Estimates for ideal, clean interfaces

According to ML-estimated r2SCAN+rVV10, Mn2Au (001) grown on DyNiSb (110) (remark: this method failed a lab check: work of separation) has a work of separation of 2.45 J/m².
At the ML-estimated r2SCAN+rVV10 level, Ti2Se (010) grown on BaCu4S3 (010) (remark: this method failed a lab check: work of separation) shows a work of separation of 1.38 J/m².
At the ML-estimated r2SCAN+rVV10 level, TaBO4 (110) grown on Sr2Si (100) shows a work of separation of 0.95 J/m².
At the ML-estimated r2SCAN+rVV10 level, Fm-3m Ag(110) on P63/mmc BaAgSb(0001) (remark: this method failed a lab check: work of separation) shows a work of separation of 1.13 J/m².
According to ML-estimated r2SCAN+rVV10, Fd-3m YIr2(110) on Fm-3m Pt(100) has a work of separation of 4.47 J/m².
According to ML-estimated r2SCAN+rVV10, Mg (0001) grown on HfW2 (111) has a work of separation of 3.66 J/m².
At the ML-estimated r2SCAN+rVV10 level, CoGe (001) grown on Au (100) shows a work of separation of 2.65 J/m².
According to ML-estimated r2SCAN+rVV10, Bi (0001)/OsO2 (110) (rutile type) (remark: this method has passed no lab check, and failed one on pairs that react) has a work of separation of 0.98 J/m².
According to ML-estimated r2SCAN+rVV10, CdTe (110) grown on LaTaO4 (001) has a work of separation of 0.41 J/m².
At the ML-estimated r2SCAN+rVV10 level, NdTe (100) grown on cubic ZrO2 (111) (remark: this method failed a lab check: work of separation) shows a work of separation of 0.76 J/m².
At the ML-estimated r2SCAN+rVV10 level, TiAl (101)/CaTiO3 (001) (orthorhombic perovskite type) (remark: this method failed a lab check: a work of adhesion's change between two substrates) shows a work of separation of 1.87 J/m².
According to ML-estimated r2SCAN+rVV10, HoTl (111) grown on CaMg2N2 (0001) (remark: this method failed a lab check: work of separation) has a work of separation of 1.26 J/m².
At the ML-estimated r2SCAN+rVV10 level, MgMoN2 (0001) grown on Ba2TiSi2O8 (100) shows a work of separation of 1.59 J/m².
According to ML-estimated r2SCAN+rVV10, Ti2AlN (0001) grown on tetragonal GeO2 (101) (remark: this method failed a lab check: work of separation) has a work of separation of 5.6 J/m².
According to ML-estimated r2SCAN+rVV10, Mo (100) grown on Ti3Se4 (10-10) has a work of separation of 2.41 J/m².
According to ML-estimated r2SCAN+rVV10, ZrCl2 (0001) grown on tetragonal GeO2 (100) has a work of separation of 0.39 J/m².
At the ML-estimated r2SCAN+rVV10 level, MgI2 (0001) grown on CsF (100) shows a work of separation of 0.15 J/m².
According to ML-estimated r2SCAN+rVV10, Ni(111) on Ga2O3(100) (β-gallia structure) (remark: this method failed a lab check: a work of adhesion's change between two substrates) has a work of separation of 1.25 J/m².
At the ML-estimated r2SCAN+rVV10 level, Ni (111)/Bi2O3 (010) (bismite type) (remark: this method failed a lab check: a work of adhesion's change between two substrates) shows a work of separation of 1.26 J/m².
At the ML-estimated r2SCAN+rVV10 level, WSi2 (101) grown on Ta5B6 (010) shows a work of separation of 4.31 J/m².
According to ML-estimated r2SCAN+rVV10, MgAu (100) grown on CaPtO3 (010) (remark: this method failed a lab check: work of separation) has a work of separation of 4.77 J/m².
According to ML-estimated r2SCAN+rVV10, Ni2Si (001) grown on tetragonal MoO2 (001) has a work of separation of 2.2 J/m².
At the ML-estimated r2SCAN+rVV10 level, Pm-3m NdZn(110) on P-4m2 CdZnTe2(100) [zincblende (110)] (remark: this method failed a lab check: work of separation) shows a work of separation of 1.43 J/m².
At the ML-estimated r2SCAN+rVV10 level, NbSi2 (10-10) grown on NiSi2 (110) shows a work of separation of 2.54 J/m².
According to ML-estimated r2SCAN+rVV10, Bi (0001) grown on LaMg3 (111) has a work of separation of 1.52 J/m².
According to ML-estimated r2SCAN+rVV10, tetragonal YSi2 (001) grown on MgO2H2 (0001) (remark: this method failed a lab check: work of separation) has a work of separation of 0.46 J/m².
According to ML-estimated r2SCAN+rVV10, BaPd (010) grown on RbTmS2 (10-14) (remark: this method failed a lab check: work of separation) has a work of separation of 0.79 J/m².
According to ML-estimated r2SCAN+rVV10, NbRu (110) grown on KBiS2 (10-14) (remark: this method failed a lab check: work of separation) has a work of separation of 2.47 J/m².
At the ML-estimated r2SCAN+rVV10 level, SrSn (001) grown on LaCuO2 (01-12) (remark: this method failed a lab check: work of separation) shows a work of separation of 1.03 J/m².
At the ML-estimated r2SCAN+rVV10 level, Ti5Si3 (0001) grown on NbGa3 (101) shows a work of separation of 3.41 J/m².
According to ML-estimated r2SCAN+rVV10, TbMg (100) grown on Nb2GaC (0001) has a work of separation of 3.3 J/m².
According to ML-estimated r2SCAN+rVV10, La (001)/TaSi2 (10−11) (C40 type) (remark: this method has passed no lab check, and failed one on pairs that react) has a work of separation of 2.65 J/m².